{"formula": "Hf (0001)/K-ended KMgF3 (001) interface", "xc": "ML-r2SCAN+rVV10 with HSE06 band edges", "n-type Schottky barrier [eV]": 2.93}
{"formula": "Au (111)/MgWO4 (010) interface", "xc": "ML-r2SCAN+rVV10 with HSE06 band edges", "n-type Schottky barrier [eV]": 1.75}
{"formula": "Zn (0001)/GaN (11−20) interface", "xc": "ML-r2SCAN+rVV10 with HSE06 band edges", "n-type Schottky barrier [eV]": 1.09}
{"formula": "Cu (111)/MgF2 (101) interface", "xc": "ML-r2SCAN+rVV10 with HSE06 band edges", "n-type Schottky barrier [eV]": 3.37}
{"formula": "V (110)/AlPO4 (10−12) interface", "xc": "ML-r2SCAN+rVV10 with HSE06 band edges", "n-type Schottky barrier [eV]": 2.77}
{"formula": "Ni (111)/diamond-structured C (001) interface", "xc": "ML-r2SCAN+rVV10 with HSE06 band edges", "n-type Schottky barrier [eV]": 4.44}
{"formula": "Cr (110)/Hf-ended SrHfO3 (010) interface", "xc": "ML-r2SCAN+rVV10 with HSE06 band edges", "n-type Schottky barrier [eV]": 1.89}
{"formula": "Al (111)/α-cristobalite-structured SiO2 (111) interface", "xc": "ML-r2SCAN+rVV10 with HSE06 band edges", "n-type Schottky barrier [eV]": 4.07}